Rough figures, taken from calculations and perturbed at random

HfO2 (Pca21), Sc on Hf's site next to Si on Hf's site by approximate HSE06 -> (-/2-) charge transition level above the VBM 5.53 eV
rhombohedral LaAlO$_3$, Mg$_{Al}$-H$_{i}$ complex by approximate HSE06 -> (+/0) charge transition level above the VBM 0.05 eV
cubic Sc2O3 (Ia-3), F on O's site next to Mg on Sc's site by approximate HSE06 -> (+/0) charge transition level above the VBM 0.8 eV
AlN, O$_{N}$-Zn$_{Al}$ complex by approximate HSE06 -> (+/0) charge transition level above the VBM 0.13 eV
α-Al$_2$O$_3$, F$_{O}$-H$_{i}$ complex by approximate HSE06 -> (0/2-) charge transition level above the VBM 7.9 eV
4H-SiC (P63mc), Al on Si's site next to interstitial F by approximate HSE06 -> (0/2-) charge transition level above the VBM 1.99 eV
beta-Ga$_2$O$_3$ (C2/m), Li$_{Ga}$-S$_{O}$ complex by approximate HSE06 (remark: Li_Ga–S_O(+6) may not be converged; Li_Ga–S_O(+4) has rearranged away from the named sites) -> (6+/4+) charge transition level above the VBM 0.74 eV
GaAs, V$_{As}$-V$_{Ga}$ complex by approximate HSE06 -> (+/0) charge transition level above the VBM 0.22 eV
CuAu-I ordered In$_{0.5}$Ga$_{0.5}$As (P$\bar{4}$m2), V$_{In}$ center, alloy in an ordered configuration by approximate HSE06 (remark: v_In can rearrange into a lower defect; at or just beyond a band edge in HSE06) -> (2-/3-) charge transition level above the VBM 0.33 eV
A-type La$_2$O$_3$, Sr$_{La}$-H$_{i}$ complex by approximate HSE06 -> (0/2-) charge transition level above the VBM 3.34 eV
ordered Hf$_{0.5}$Zr$_{0.5}$O$_2$ (Pc), Ti$_{Hf}$-Y$_{Hf}$ complex, alloy in an ordered configuration by approximate HSE06 -> (-/2-) charge transition level above the VBM 4.04 eV
GaN, Fe$_{Ga}$-F$_{i}$ complex by approximate HSE06 (remark: Fe_Ga–F_i(+1) can rearrange into a lower defect; Fe_Ga–F_i can rearrange into a lower defect) -> (+/0) charge transition level above the VBM -0.03 eV